Machine-learning estimates, not calculations

At the surrogate HSE06 level, a P–S defect pair (P_Hf–S_O) in baddeleyite-type hafnium oxide shows a complex binding energy ((P_Hf–S_O)′′′ formed from P_Hf′′′ + S_O^×, positive if bound) of 1.52 eV.
According to ML-predicted HSE06, a Fe–K defect pair (Fe_Y–K_i) in cubic yttrium oxide has a complex binding energy ((Fe_Y–K_i)^•• formed from Fe_Y^• + K_i^•, positive if bound) of 0.17 eV.